Learned estimates of DFT results for possibly hypothetical materials (not first-principles results).

crystal & method & remark & result \\
\hline
amorphous NbBiO4 on 4H-SiC & ML-r2SCAN with hybrid band edges & a learned potential made the glass; this method failed a lab check & CBO (NbBiO4 relative to 4H-SiC) -0.32 eV \\
GaN–a-Si0.9Ge0.1O2 interface & ML-r2SCAN with hybrid band edges & a learned potential made the glass; this method failed a lab check & CBO (Si0.9Ge0.1O2 relative to GaN) 3.43 eV \\
Ge–a-HfS2 interface & ML-r2SCAN with hybrid band edges, after melting in r2SCAN & this method failed a lab check & CBO (HfS2 relative to Ge) 1.56 eV \\
monolayer WSe2–a-Ge0.7P0.3O1.31N0.56 interface & ML-r2SCAN with hybrid band edges & a learned potential made the glass; this method failed a lab check & CBO (Ge0.7P0.3O1.31N0.56 relative to WSe2) 0.43 eV \\
Si–a-Ti0.6Y0.4O1.8 interface & ML-r2SCAN with hybrid band edges & a learned potential made the glass; this method failed a lab check & CBO (Ti0.6Y0.4O1.8 relative to Si) 0.58 eV \\
amorphous Sn0.7La0.3O1.85 on InGaAs2 & ML-r2SCAN with hybrid band edges & a learned potential made the glass; this method failed a lab check & CBO (Sn0.7La0.3O1.85 relative to InGaAs2) 0.45 eV \\
GaN–a-Ti0.9Al0.1O1.95 interface & ML-r2SCAN with hybrid band edges & a learned potential made the glass; this method failed a lab check & CBO (Ti0.9Al0.1O1.95 relative to GaN) 0.69 eV \\
monolayer WSe2–a-ZnO0.61N0.26 interface & ML-r2SCAN with hybrid band edges & a learned potential made the glass; this method failed a lab check & CBO (Zn1O0.61N0.26 relative to WSe2) -0.15 eV \\
InGaAs2–a-B0.9Lu0.1O1.5 interface & ML-r2SCAN with hybrid band edges & a learned potential made the glass; this method failed a lab check & CBO (B0.9Lu0.1O1.5 relative to InGaAs2) 4.75 eV \\
GaN–a-Ga0.5Si0.5O1.27N0.32 interface & ML-r2SCAN with hybrid band edges & a learned potential made the glass; this method failed a lab check & CBO (Ga0.5Si0.5O1.27N0.32 relative to GaN) 1.82 eV \\
InAs–a-Er2Si2O7 interface & ML-r2SCAN with hybrid band edges & a learned potential made the glass; this method failed a lab check; 4f levels left out & CBO (Er2Si2O7 relative to InAs) 4.10 eV \\
Ga2AsP–a-SiO1.45N0.36 interface & ML-r2SCAN with hybrid band edges & a learned potential made the glass; this method failed a lab check & CBO (Si1O1.45N0.36 relative to Ga2AsP) 3.20 eV \\